Approximate values from a learned model for real and hypothetical materials:

At the ML-r²SCAN shifted to the HSE06 gap level, rhombohedral AlScF6 [R-3] shows an Abbe number of 100.